ML estimates for possibly hypothetical materials (not calculations)

| formula | functional | remark | predicted Tauc gap [eV] |
|---|---|---|---|
| a-In0.35Zn0.32Sn0.28W0.05O1.55 | ML-r2SCAN with HSE06's shift | a learned potential made the glass; this method failed a lab check | 2.48 |
| a-P0.7W0.3O2.65 | ML-r2SCAN with HSE06's shift | a learned potential made the glass; this method failed a lab check | 4.11 |
| amorphous Sb3Te88Se9 | ML-r2SCAN with HSE06's shift | a learned potential made the glass; this method failed a lab check | 0.48 |
| a-Ge0.7Sb0.22Ag0.08 | ML-r2SCAN with HSE06's shift | a learned potential made the glass; this method failed a lab check | 0.27 |
| a-Se0.68Te0.27Ge0.05 | ML-r2SCAN with HSE06's shift | a learned potential made the glass; this method failed a lab check | 0.98 |
| a-Si0.7Al0.14Zn0.12La0.04O1.79 | ML-r2SCAN with HSE06's shift | a learned potential made the glass; this method failed a lab check | 6.19 |
| a-Se0.54As0.24Te0.22 | ML-r2SCAN with HSE06's shift | a learned potential made the glass; this method failed a lab check | 1.14 |
| a-B0.48Mg0.44Al0.08O1.28 | ML-r2SCAN with HSE06's shift | a learned potential made the glass; this method failed a lab check | 6.30 |
| amorphous Fe49P32B19 oxynitride with 45% N | ML-r2SCAN with HSE06's shift | a learned potential made the glass; this method failed a lab check | 3.66 |
| amorphous Sr86Ge8W6 oxide | ML-r2SCAN with HSE06's shift | a learned potential made the glass; this method failed a lab check | 4.01 |
| amorphous Hf77Te23 oxide | ML-r2SCAN with HSE06's shift | a learned potential made the glass; this method failed a lab check | 4.20 |
| a-Si–B–O–N (26.1 at.% Si, 10.7 at.% B, 53.1 at.% O and 10.1 at.% N) | ML-r2SCAN with HSE06's shift | a learned potential made the glass; this method failed a lab check | 5.98 |
| a-Te0.55Se0.41Si0.04 | ML-r2SCAN with HSE06's shift | a learned potential made the glass; this method failed a lab check | 0.70 |
| a-Ta0.91Ge0.09Ox | ML-r2SCAN with HSE06's shift | a learned potential made the glass; this method failed a lab check | 4.71 |
| Mg0.67Si0.33 metallic glass | ML-r2SCAN with HSE06's shift | a learned potential made the glass; this method failed a lab check | 2.18 |
| a-Te0.42Sb0.33Se0.25 | ML-r2SCAN with HSE06's shift | a learned potential made the glass; this method failed a lab check | 0.82 |
| a-Si0.88Se0.08Ge0.04 | ML-r2SCAN with HSE06's shift | a learned potential made the glass; this method failed a lab check | 1.30 |
| amorphous Sb47As10Se43 | ML-r2SCAN with HSE06's shift | a learned potential made the glass; this method failed a lab check | 0.76 |
| a-B0.73Si0.27O1.64 | ML-r2SCAN with HSE06's shift | a learned potential made the glass; this method failed a lab check | 8.08 |
| a-Si0.66La0.28Ba0.06O1.8 | ML-r2SCAN with HSE06's shift | a learned potential made the glass; this method failed a lab check | 6.50 |
| a-Ge0.39S0.32P0.17Te0.12 | ML-r2SCAN with HSE06's shift | a learned potential made the glass; this method failed a lab check | 0.75 |
| amorphous silicon calcium boron magnesium oxynitride (Si0.39Ca0.29B0.17Mg0.15O0.932N0.362) | ML-r2SCAN with HSE06's shift | a learned potential made the glass; this method failed a lab check | 5.21 |
| amorphous silicon calcium aluminum oxynitride (Si0.53Ca0.32Al0.15O0.803N0.535) | ML-r2SCAN with HSE06's shift | a learned potential made the glass; this method failed a lab check | 5.08 |
| a-Al0.75Ta0.22La0.03O1.72 | ML-r2SCAN with HSE06's shift | a learned potential made the glass; this method failed a lab check | 5.12 |
| amorphous lanthanum boron silicon oxynitride (La0.65B0.25Si0.1O0.423N0.752) | ML-r2SCAN with HSE06's shift | a learned potential made the glass; this method failed a lab check | 3.08 |
| a-Hf0.82Mg0.18Ox | ML-r2SCAN with HSE06's shift | a learned potential made the glass; this method failed a lab check | 5.54 |
| a-Te0.41Si0.35Ti0.17Ba0.07O1.93 | ML-r2SCAN with HSE06's shift | a learned potential made the glass; this method failed a lab check | 3.83 |
| amorphous Pb77W23 oxide | ML-r2SCAN with HSE06's shift | a learned potential made the glass; this method failed a lab check | 3.22 |
| amorphous boron aluminum oxynitride (B0.69Al0.31O1.036N0.309) | ML-r2SCAN with HSE06's shift | a learned potential made the glass; this method failed a lab check | 5.59 |
| a-Sb0.49Te0.32Ge0.14Si0.05 | ML-r2SCAN with HSE06's shift | a learned potential made the glass; this method failed a lab check | 0.34 |
| amorphous silicon aluminum oxynitride (Si0.66Al0.34O0.953N0.584) | ML-r2SCAN with HSE06's shift | a learned potential made the glass; this method failed a lab check | 5.38 |
| amorphous Mg53Zr47 oxide | ML-r2SCAN with HSE06's shift | a learned potential made the glass; this method failed a lab check | 5.30 |